Surrogate-model predictions

Crystal, Method, Remark, W_sep [J/m2]
NiAl(110) in contact with orthorhombic perovskite-type YAlO₃(001), ML-estimated r²SCAN+rVV10, this method failed a lab check: a work of adhesion's change between two substrates, 1.71
I4/mmm TiH2(101) on I-4 ZnGa2Se4(001), ML-estimated r²SCAN+rVV10, this method failed a lab check: work of separation, 1.09
P63/mmc Dy(0001) on Immm V3B4(112), ML-estimated r²SCAN+rVV10, -, 3.66
R32 Ni₃S₂(10-11) on a F-43m HfPdSn(100) substrate, ML-estimated r²SCAN+rVV10, this method failed a lab check: work of separation, 1.98
Fm-3m PtSn2(111) on P6422 TaSi2(10-11), ML-estimated r²SCAN+rVV10, -, 1.84
R-3m PdCoO₂(01-15) on a Pm-3n V₃Si(110) substrate, ML-estimated r²SCAN+rVV10, -, 4.98
Fm-3m ScS(100) on a Pnma SrSnO₃(010) substrate, ML-estimated r²SCAN+rVV10, this method failed a lab check: work of separation, 2.52
Fm-3m Cu(100) on a P-3m1 MgAl₂C₂(10-11) substrate, ML-estimated r²SCAN+rVV10, this method failed a lab check: work of separation, 2.01
Pt₃Sn(111) in contact with fluorite-type CaF₂(110), ML-estimated r²SCAN+rVV10, this method failed a lab check: a work of adhesion's change between two substrates, 0.57
P63/mmc Zr(0001) on Pm-3m TiRe(100), ML-estimated r²SCAN+rVV10, -, 5.67
P6₃/mmc WB₂(0001) on a Fm-3m Ag(110) substrate, ML-estimated r²SCAN+rVV10, -, 2.81
P6₃/mmc WSe₂(0001) on a P6₃/mmc WS₂(0001) substrate, ML-estimated r²SCAN+rVV10, -, 0.39
Fm-3m Al(111) on P6/mmm ScB2(10-11), ML-estimated r²SCAN+rVV10, -, 2.38
Fm-3m LuS(100) on an I4/mcm Hf₂Si(101) substrate, ML-estimated r²SCAN+rVV10, -, 1.83
Fd-3m TiW(100) [bcc (100)] on a Cmce Ga(001) substrate, ML-estimated r²SCAN+rVV10, -, 3.53
Pna2₁ ZnGeN₂(010) on an I4₁/amd BaCu₂O₂(100) substrate, ML-estimated r²SCAN+rVV10, -, 1.75
P63/mmc C(0001) on P42/mnm V8N(100), ML-estimated r²SCAN+rVV10, -, 1.8
Fm-3m Pd(100) on a Pnnm In₄Te₃(010) substrate, ML-estimated r²SCAN+rVV10, this method failed a lab check: work of separation, 1.84
Pm-3m TiIr₃(111) on a P6₃/mmc Nb₂AlC(0001) substrate, ML-estimated r²SCAN+rVV10, -, 5.94
P6₃mc ZnO(10-10) on an I4₁/a SrMoO₄(101) substrate, ML-estimated r²SCAN+rVV10, -, 0.85
Immm RbO(001) on a Pbcn MgTe₂O₅(110) substrate, ML-estimated r²SCAN+rVV10, -, 0.5
Pnma FeB(210) on a P4mm BaTiO₃(100) substrate, ML-estimated r²SCAN+rVV10, this method failed a lab check: work of separation, 1.7
F-43m BN(110) on a Fm-3m SrS(100) substrate, ML-estimated r²SCAN+rVV10, -, 0.51
Pnma HfSi(001) on an I4₁/a BaWO₄(101) substrate, ML-estimated r²SCAN+rVV10, this method failed a lab check: work of separation, 1.01